Predictions of a model fitted to DFT for materials that may not exist (not first-principles results)

ML-DFT (r2SCAN) gives SnBe₂Se₄ in I4̄, tetragonal a ΔH_f of -0.7 eV per atom. ML-DFT (r2SCAN) predicts that Ni₃Co₂ in I4/mmm, tetragonal has an estimated VBM–CBM gap of 0.0 eV.